These calculated values have been blurred a little, so none is exact.

Going by approximate r2SCAN, the shift of the band offsets (Al0.25Ga0.75N less GaN) for As replacing N at the interface between Al0.25Ga0.75N and the GaN(0001) substrate (0.71×10¹⁴ cm⁻²) should be -0.07 eV.
What does approximate HSE06 give for the shift of the band offsets (In0.25Ga0.75As less GaAs) of P replacing As at the interface between In0.25Ga0.75As and the GaAs(001) substrate (1.56×10¹⁴ cm⁻²)? 0.02 eV.
The approximate HSE06 value of the shift of the band offsets (Ge less Si0.25Ge0.75) for Pb in place of Ge or Si at the interface of Ge on Si0.25Ge0.75(001) (1.59×10¹⁴ per cm²) (remark: the alloy is an ordered stand-in) is about 0.01 eV.
For Sn incorporated on Ge or Si sites at the boundary between the Si0.5Ge0.5 layer and the underlying Si(001) (1.69×10¹⁴ cm⁻²) (remark: the alloy is an ordered stand-in), we find the approximate r2SCAN shift of the band offsets (Si0.5Ge0.5 less Si) to be 0.0 eV.
The value we adopt for the approximate HSE06 shift of the band offsets (Al0.25Ga0.75As less GaAs) of Sb replacing As at the interface between Al0.25Ga0.75As and the GaAs(001) substrate (1.56×10¹⁴ cm⁻²) is -0.03 eV.
The short answer is that the approximate HSE06 shift of the band offsets (Si0.75Ge0.25 less Si) for C in place of Ge or Si at the interface of Si0.75Ge0.25 on Si(110) (1.19×10¹⁴ per cm²) (remark: the alloy is an ordered stand-in) is -0.02 eV.
Property: shift of the band offsets (Al0.25Ga0.75As less GaAs); system: N in place of As at the interface of Al0.25Ga0.75As on GaAs(001) (1.56×10¹⁴ per cm²); approximate HSE06 value: about 0.1 eV.
Note on interfacial Al occupying Ga or In lattice sites in the In0.5Ga0.5As/InP(001) heterostructure (0.72×10¹⁴ cm⁻²): shift of the band offsets (In0.5Ga0.5As less InP) with approximate r2SCAN is about 0.0 eV.
Method: approximate HSE06; property: shift of the band offsets (Ge less Si0.25Ge0.75); structure: Sn in place of Ge or Si at the interface of Ge on Si0.25Ge0.75(001) (1.59×10¹⁴ per cm²) (remark: the alloy is an ordered stand-in); value: about 0.00 eV.
Approximate r2SCAN predicts the shift of the band offsets (AlAs less GaAs) for In in place of Al or Ga at the interface of AlAs on GaAs(001) (0.78×10¹⁴ per cm²) to be about 0.02 eV.
The approximate r2SCAN prediction for the shift of the band offsets (GaP less Si) of C in place of Si at the interface of GaP on Si(001) (0.84×10¹⁴ per cm²) is about 0.03 eV.
For C in place of Ge or Si at the interface of Si0.5Ge0.5 on Si(110) (1.19×10¹⁴ per cm²) (remark: the alloy is an ordered stand-in), the approximate HSE06 shift of the band offsets (Si0.5Ge0.5 less Si) is about 0.00 eV.
Approximate r2SCAN predicts the shift of the band offsets (Ge less Si) for O_i at the Ge/Si(110) heterointerface (1.59×10¹⁴ cm⁻²) to be 0.0 eV.
Property: shift of the band offsets (Ge less Si); system: tin occupying Ge or Si lattice sites at the interface of germanium on (001)-oriented silicon (0.84×10¹⁴ cm⁻²); approximate r2SCAN value: about -0.02 eV.
The approximate r2SCAN prediction for the shift of the band offsets (In0.5Al0.5P less In0.5Ga0.5P) of In0.5Al0.5P on In0.5Ga0.5P(001) with H incorporated interstitially at the interface (1.55×10¹⁴ cm⁻²) is 0.00 eV.
